Calculated results with some random noise added

approximate HSE06 run on monoclinic HfO2, substitutional Zr on the Hf sublattice beside Sr on the Hf site finished: -1/-2 level relative to the VBM = 1.54 eV